| formula | functional | remark | result |
|---|---|---|---|
| a-(La2O3)0.438(SiO2)0.438(Al2O3)0.125 | ML-hybrid DFT (HSE06) | a learned potential made the glass | predicted E_g (with band tails) 5.5 eV |
| a-(SiO2)0.883(La2O3)0.117 | ML-DFT (r2SCAN) | a learned potential made the glass | predicted E_g (with band tails) 4.5 eV |
| a-Si0.59La0.41O1.35N0.296 | ML-hybrid DFT (HSE06) | a learned potential made the glass | predicted E_g (with band tails) 4.6 eV |
| a-Si0.7Al0.3O1.323N0.352 | ML-hybrid DFT (HSE06) | a learned potential made the glass | predicted E_g (with band tails) 4.9 eV |
| a-Si0.57Al0.28Y0.15O1.298N0.325 | ML-DFT (r2SCAN) | a learned potential made the glass | predicted E_g (with band tails) 3.7 eV |
| amorphous Si47La37Ta16 oxide | ML-DFT (r2SCAN) | a learned potential made the glass | predicted E_g (with band tails) 4.3 eV |
| amorphous Ga9Ge5Se62S24 | ML-r2SCAN+D3 | a learned potential made the glass | predicted band gap excluding tail states 1.5 eV |
| amorphous Si96Ti4 oxynitride with 26% N | ML-hybrid DFT (HSE06) | a learned potential made the glass | predicted E_g (with band tails) 3.5 eV |
| a-(SiO2)0.642(Al2O3)0.235(MgO)0.123 | ML-DFT (r2SCAN) | a learned potential made the glass | predicted E_g (with band tails) 4.5 eV |
| a-(Bi2O3)0.389(MgO)0.611 | ML-hybrid DFT (HSE06) | a learned potential made the glass | predicted E_g (with band tails) 3.3 eV |
| a-(SiO2)0.659(MgO)0.242(Y2O3)0.099 | ML-DFT (r2SCAN) | a learned potential made the glass | predicted E_g (with band tails) 4.6 eV |
| amorphous Si89Sc11 oxide | ML-hybrid DFT (HSE06) | a learned potential made the glass | predicted E_g (with band tails) 6.1 eV |
| a-Ga18Ge40Te10Se17S15 (at.%) | ML-r2SCAN+D3 | a learned potential made the glass | predicted band gap excluding tail states 1.4 eV |
| amorphous Si74Ta20Ti6 oxide | ML-hybrid DFT (HSE06) | a learned potential made the glass | predicted E_g (with band tails) 5.2 eV |
| a-Ga13Si37Se41S9 (at.%) | ML-r2SCAN+D3 | a learned potential made the glass | predicted band gap excluding tail states 1.9 eV |
| a-Ga5Ge11Si17Te67 (at.%) | ML-r2SCAN+D3 | a learned potential made the glass | predicted band gap excluding tail states 1.1 eV |
| amorphous Te12Ge20Se68 | ML-hybrid DFT (HSE06) | a learned potential made the glass | predicted band gap excluding tail states 2.1 eV |
| amorphous La49Sc33As18 oxide | ML-DFT (r2SCAN) | a learned potential made the glass | predicted E_g (with band tails) 3.9 eV |
| a-Se90Si10 | ML-hybrid DFT (HSE06) | a learned potential made the glass | predicted band gap excluding tail states 2.4 eV |
| a-Si18As35Se47 (at.%) | ML-hybrid DFT (HSE06) | a learned potential made the glass | predicted band gap excluding tail states 2.4 eV |
| amorphous Y47Si30La13Mg10 oxide | ML-hybrid DFT (HSE06) | a learned potential made the glass | predicted E_g (with band tails) 5.4 eV |
| amorphous Sb14Te86 | ML-r2SCAN+D3 | a learned potential made the glass | predicted band gap excluding tail states 0.9 eV |
| a-Ga11Si13Te28Se48 (at.%) | ML-hybrid DFT (HSE06) | a learned potential made the glass | predicted band gap excluding tail states 1.8 eV |
| a-(Ga2O3)0.79(Bi2O3)0.21 | ML-hybrid DFT (HSE06) | a learned potential made the glass | predicted E_g (with band tails) 3.9 eV |
| a-Ga18Ge15S67 (at.%) | ML-hybrid DFT (HSE06) | a learned potential made the glass | predicted band gap excluding tail states 2.8 eV |
| a-AlO0.797N0.468 | ML-hybrid DFT (HSE06) | a learned potential made the glass | predicted E_g (with band tails) 3.8 eV |
| amorphous As70Mg25Al5 oxynitride with 6% N | ML-hybrid DFT (HSE06) | a learned potential made the glass | predicted E_g (with band tails) 4.1 eV |
| a-Ge55Sb8Te14Se23 (at.%) | ML-r2SCAN+D3 | a learned potential made the glass | predicted band gap excluding tail states 1.1 eV |
| a-(Sc2O3)0.378(GeO2)0.425(Al2O3)0.197 | ML-DFT (r2SCAN) | a learned potential made the glass | predicted E_g (with band tails) 4.0 eV |
| a-(SiO2)0.907(Ta2O5)0.093 | ML-DFT (r2SCAN) | a learned potential made the glass | predicted E_g (with band tails) 4.4 eV |
| a-Ga6Ge64Si4Te26 (at.%) | ML-hybrid DFT (HSE06) | a learned potential made the glass | predicted band gap excluding tail states 1.4 eV |
| amorphous As16Si15Te55Se14 | ML-r2SCAN+D3 | a learned potential made the glass | predicted band gap excluding tail states 1.2 eV |